Surrogate-model predictions

film of tetragonal iron platinum (001) on orthorhombic ruthenium diboride (110); surrogate r2SCAN+rVV10; interfacial work of separation 4.6 J m⁻²
film of rhombohedral Pt₂Te₃ (0001) on orthorhombic YGe₃ (010); surrogate r2SCAN+rVV10; interfacial work of separation 1.5 J m⁻²
Pm-3m NdCd(110) on Fm-3m Mg2Sn(110); surrogate r2SCAN+rVV10 (remark: this method failed a lab check: work of separation); interfacial work of separation 1.5 J m⁻²
film of cubic strontium sulfide (100) on chalcopyrite copper indium telluride (110); surrogate r2SCAN+rVV10; interfacial work of separation 0.4 J m⁻²
film of orthorhombic Y₃TaO₇ (100) on cubic cadmium sulfide (110); surrogate r2SCAN+rVV10; interfacial work of separation 0.9 J m⁻²
zirconium (0001)–dititanium nitride (101) interface; surrogate r2SCAN+rVV10 (remark: this method has passed no lab check, and failed one on pairs that react); interfacial work of separation 3.7 J m⁻²
film of tetragonal Ta₂Se (001) on cubic lutetium titanate (100); surrogate r2SCAN+rVV10 (remark: this method failed a lab check: work of separation); interfacial work of separation 0.9 J m⁻²
film of cubic scandium trialuminide (110) on tetragonal manganese dioxide (110); surrogate r2SCAN+rVV10 (remark: this method failed a lab check: work of separation); interfacial work of separation 3.2 J m⁻²